ZnPt2CSe6 (space group Cm) by ML-r²SCAN+rVV10 → E_form -0.25 eV atom⁻¹